Machine-learning estimates, not calculations

compound, space group, system, functional, stabilization energy of the pair in Fe_Hf(+1) + Ta_Hf(+1) + h⁺ → Fe_Hf–Ta_Hf(+3) [eV]
HfZrO4, Pc, "Fe_Hf-Ta_Hf pair, an ordered alloy", estimated HSE06, -0.1